These calculated values have been blurred a little, so none is exact

baddeleyite-type HfO2, Lu at a site normally held by Hf as a nearest neighbour of a single Nb atom replacing Hf
functional: approximate HSE06
binding energy (positive if they attract) (Lu_Hf(-1) + Nb_Hf(+1) → Lu_Hf–Nb_Hf(0)): 0.02 eV

wurtzite GaN, nearest-neighbor pair of a Mn_Ga substitution and arsenic at a nitrogen site
functional: approximate HSE06
binding energy for As_N(0) + Mn_Ga(-1) → As_N–Mn_Ga(-1): 0.4 eV